compound & space group & functional & remark & highest optical phonon frequency at Γ [1/cm] \\
\hline
YAlPd7Pt7W4 & Cm & ML-r2SCAN meta-GGA & without LO-TO splitting & 271 \\
CdGa2Se4 & I-4 & ML-r2SCAN meta-GGA & without LO-TO splitting & 252 \\
C8H8Cl2CoBr4 & C2 & ML-r2SCAN+rVV10 & without LO-TO splitting & 3103 \\
BaCa2Hf2O7 & I4/mmm & ML-r2SCAN meta-GGA & without LO-TO splitting & 736 \\
ZnGa2SiSb4 & I-42m & ML-r2SCAN+rVV10 & without LO-TO splitting & 347 \\
BeZnTeSe4 & Pmmm & ML-r2SCAN+rVV10 & without LO-TO splitting & 534 \\
LiBiHfS4 & P3 & ML-r2SCAN+rVV10 & without LO-TO splitting & 368 \\
Al3Zn3NiSbO13 & Cmcm & ML-r2SCAN+U & without LO-TO splitting & 844 \\